Machine-learning estimates, not calculations

monoclinic ZrO2, nearest-neighbor pair of an extra, interstitial potassium atom and antimony substituting for zirconium
functional: surrogate HSE06
Fermi-level-dependent binding energy at mid-gap: 0.01 eV

crystalline InGaZnO4, with Ga and Zn ordered in rows, Si_Zn-Ta_In complex
functional: surrogate HSE06
charge-neutral pair binding energy: -0.92 eV

α-Al2O3, As substituting for Al paired with a Cl_i interstitial
functional: estimated HSE06
energy released by the reaction As_Al(0) + Cl_i(0) → As_Al–Cl_i(0): 1.16 eV

wurtzite ZnO (P63mc), nearest-neighbour pair of a single Mg atom replacing Zn and Sr on the Zn sublattice
functional: ML-estimated HSE06
binding energy of the pair in charge state 0: -0.01 eV

4H-SiC, Nb on the Si site next to a missing Si atom
functional: surrogate HSE06
complex binding energy with E_F at mid-gap: 1.28 eV

monoclinic Ga2O3, nearest-neighbor pair of zinc on the gallium site and arsenic on the gallium site
functional: ML-HSE06
pair binding energy for a Fermi level at the conduction band's bottom: 0.1 eV

silicon, one Zn atom in place of a host Si atom as a nearest neighbour of a single In atom replacing Si
functional: surrogate HSE06
binding energy of the complex formed via In_Si(0) + Zn_Si(0) → In_Si–Zn_Si(0): 1.47 eV

zinc-blende InP, Ca on In's site next to interstitial F
functional: surrogate HSE06
binding energy at E_F = mid-gap: 0.08 eV

Hf0.5Zr0.5O2 in hafnia's polar orthorhombic form, with Hf and Zr in alternate (001) planes, substitutional K on the Hf site in the first coordination shell of a single Mg atom replacing Hf
functional: ML-estimated HSE06
energy gain upon K_Hf(-3) + Mg_Hf(-2) → K_Hf–Mg_Hf(-5): -0.6 eV

α-GaN, substitutional Li on the Ga sublattice next to substitutional P on the Ga sublattice
functional: ML-estimated HSE06
stabilization energy of the pair in Li_Ga(-1) + P_Ga(+2) → Li_Ga–P_Ga(+1): 1.47 eV

zinc-blende AlAs, complex of a F atom occupying an As site and an extra, interstitial F atom
functional: surrogate HSE06
energy released by the reaction F_As(+2) + F_i(-1) → F_As–F_i(+1): 2.46 eV

diamond, O in place of one C atom beside Ga replacing a C atom
functional: ML-predicted HSE06
binding energy with pair and constituents neutral: 5.39 eV